Estimates, from a fitted model

ML-estimated room-temperature thermal conductivity [W m⁻¹ K⁻¹]
Bi2 Cl3 I6 K3 = 0.276
In2SnAs = 12.4
KCdBi = 1.34
Ba2 S1 Te1 = 3.15
Li2Zr2Sn3O9 (lithium zirconium tin oxide) = 2.24
Nd0.01Ho0.99VO4 = 7.6
F2 H4 O2 Sr1 = 1.45
MgSi0.9Ge0.1N2Yb0.02O0.03 = 14.7
Pd3CaRu2S9 (palladium calcium ruthenium sulfide) = 3.19
CsCu5Te3 (cesium copper telluride) = 0.500
Al1 As3 P1 Yb3 = 1.74
Cl2 Cu1 S1 Sb1 = 0.95
Sn3NiAs4 (tin nickel arsenide) = 17.1
CuTi1.5Pt0.5S4 (copper titanium platinum sulfide) = 1.30
Sc0.95Ho0.05BO3 = 15.1
Nd3In5O12 (neodymium indium oxide) = 5.8